Source of all values: a machine-learned model estimating the named method's output, not calculations or measurements. Some random noise has been added.

Note on Ta on Sn's site next to interstitial W in rutile SnO2 (P42/mnm): pair binding energy (energy released on pairing) for neutral defects with ML-predicted HSE06 hybrid DFT is -0.4 eV.
As for Mn on B's site next to interstitial B in BN (F-43m), the binding energy of the complex (neutral defects, isolated defects minus complex) with ML-predicted HSE06 hybrid DFT comes out at about 1.1 eV.
With exchange and correlation described by ML-predicted HSE06 hybrid DFT, the pairing energy (neutral pair from neutral constituents, positive = bound) for the Pd-Al pair (Pd(i)–Al(La)) in hexagonal lanthanum(III) oxide is 1.7 eV.
The ML-predicted HSE06 hybrid DFT result for the pairing energy for neutral pair from neutral constituents (positive means attraction) of the Mg-O pair (Mg_Sr–O_i) in tetragonal STO (I4/mcm, No. 140) is 1.0 eV.
For the complex binding energy (energy released on pairing) for neutral pair from neutral constituents for a vacancy of Zn next to Sb on Se's site in zinc-blende ZnSe (F-43m), the ML-predicted HSE06 hybrid DFT value is about 0.67 eV.
The ML-predicted HSE06 hybrid DFT prediction for the E_bind (> 0 is attractive) for neutral pair from neutral constituents of interstitial Hf next to interstitial Na in 2H-MoS2 (P63/mmc) is 0.9 eV.
With exchange and correlation described by ML-predicted HSE06 hybrid DFT, the neutral binding energy (referenced to the two isolated neutral defects, positive if pairing is favoured) for the 1NN complex of an added O atom on top of the layer with C on the Mo sublattice in MoTe2 monolayer is 1.7 eV.
In this work, the binding energy (positive if they attract) (between neutral defects) for the C_{i}-Cl_{Te} associate in zincblende CdTe at the ML-predicted HSE06 hybrid DFT level is 1.6 eV.
ML-predicted HSE06 hybrid DFT puts the binding energy of the complex (neutral pair from neutral constituents, energy cost of separating the pair) for C on Ga's site next to interstitial Ru in zinc-blende GaSb (F-43m) at about 2.4 eV.
The entry for the Ru_i-H_i complex in sinoite (Si2N2O) records the ML-predicted HSE06 hybrid DFT binding energy (positive if they attract) (between neutral defects) as 2.8 eV.
This section concerns C on O's site next to interstitial Ni in MgO (Fm-3m), whose association energy (neutral pair from neutral constituents, positive = bound) in ML-predicted HSE06 hybrid DFT is 5.4 eV.
